Output of a DFT surrogate (not first-principles results).

ML-r²SCAN+rVV10 run on Si33.8Al3.8O40.6N21.8 glass (remark: a learned potential made the glass) finished: formation energy = -2.21 eV/atom
ML-r2SCAN run on CH8N3O3P (010) (P2_1, no. 4), from the bulk band edges finished: ionization energy = 6.60 eV
ML-r2SCAN run on Mg2Rh5AuP2 (P4/mbm, no. 127) finished: estimated band gap = 0.00 eV
ML-r2SCAN run on NaPrO2 (P21/c) finished: static permittivity = 16.6
ML-r²SCAN with HSE06 band edges run on ZnSb2O4 (P42/mbc), Ga on Zn's site, in the growth that favours it most (remark: further charges may be stable) finished: formation energy with Fermi level in mid gap = -0.19 eV
ML-r²SCAN+D4 run on Y3InS (Cmcm, no. 63) finished: bulk modulus = 69 GPa
ML-r²SCAN+rVV10 run on NaZr3Si2C4 (Amm2, no. 38) finished: bulk modulus = 138 GPa
ML-r²SCAN+D4 run on MgAu2GeS4 (I-42m, no. 121) (remark: without LO-TO splitting) finished: top optical phonon = 383 cm-1
ML-r2SCAN run on Cr3Fe6MoPdAu (Pmn21), (010) surface finished: work function = 4.49 eV
ML-r²SCAN+rVV10 with HSE06 band edges run on tetragonal ZnP2(001) deposited on rhombohedral Ba3Nb2O8(01-12) finished: valence offset (film less substrate) = 2.99 eV
ML-r²SCAN+rVV10 with HSE06 band edges run on monolayer SnSe2 on Ag(100) (remark: this method failed a lab check) finished: electron barrier = 0.01 eV
ML-r2SCAN run on TiAl on a GaAs(001) substrate finished: interface energy = 0.36 J/m²
ML-r²SCAN+rVV10 run on Ba4MgHgH12 (10-16) (P-3m1, no. 164) finished: surface energy = 0.53 J/m2
an ML model of a dielectric-dependent hybrid with spin–orbit coupling run on Ca0.5Pb0.5Zr0.75Sn0.25O3/BaZr0.5Sn0.5O3 on LSAT(001) (remark: this method failed a lab check) finished: hole barrier from the first layer into the second = 1.62 eV
an ML model of the study of a defect (r²SCAN+rVV10, against HSE06's band edges) run on Cu2BeSiTe3Se (Cm, no. 8), native Cu interstitial (Cu_i) (remark: further charges may be stable) finished: defect's formation energy in mid-gap, under the growth that favours it = 1.39 eV
ML-r²SCAN+U run on Fe3GeAsO9 (I4_1/amd, no. 141) (remark: without LO-TO splitting) finished: top optical phonon = 829 cm-1
ML-r²SCAN with HSE06 band edges run on double perovskite Ca2ScSbO6, S replacing Sb (SSb) (remark: further charges may be stable) finished: transition level above valence band (+1/0) = 3.42 eV
ML-r2SCAN run on amorphous 75Y2O3·25La2O3 (remark: a learned potential made the glass) finished: static dielectric constant = 20.1
ML-r2SCAN run on YIn3S6 (I4_1/amd, no. 141), neutral S vacancy (VS), S-rich finished: defect formation energy = 2.26 eV
ML-r²SCAN+rVV10 run on cubic ScPd3(100)/tetragonal CuInSe2(101) (remark: this method failed a lab check) finished: work of separation = 1.91 J/m²
ML-r²SCAN+rVV10 with HSE06 band edges run on film of Li(110) on wurtzite-type AlN(11−20) finished: electron barrier = 2.41 eV
an ML model of a learned potential run on a-Sr0.58Si0.42O0.71N0.473 finished: density = 3.92 g/cm³
ML-r²SCAN+rVV10 run on RbBa2NpS5 (031) (Immm, no. 71) finished: ionization energy = 4.26 eV
ML-r2SCAN run on Ca3Mo/Al2O3 (remark: a learned potential made the glass; this method failed a lab check) finished: effective work function = 3.30 eV
ML-PBEsol run on NiGaGe (R-3m, no. 166) finished: phonon-limited resistivity at 300 K = 9.3 μΩ cm
ML-r²SCAN+rVV10 run on yttrium (R-3m, no. 166), Sn as a dilute alloying solute finished: heat of solution from its element = -1.67 eV
ML-RPBE run on MoGe8 (I4/mmm), (112) surface finished: adsorption energy of O by RPBE = -0.05 eV
ML-r²SCAN+rVV10 with HSE06 band edges run on α-GaGeTe(0001) contacted by C15 YRh2(110) (remark: this method failed a lab check) finished: electron barrier = 0.51 eV
ML-r2SCAN run on TcO3 (Pm-3m) finished: estimated band gap = 0.00 eV
ML-G0W0 with spin-orbit coupling run on AgMg2AlS4 (I-4, no. 82) finished: estimated band gap = 4.22 eV
ML-HSE06 run on Ba2La2H12RuPt (210) (Fm-3m, no. 225), from the bulk band edges finished: ionization energy = 4.20 eV
ML-r²SCAN and HSE06 run on Cs2N2F (C2/m, no. 12) finished: static permittivity = 7.5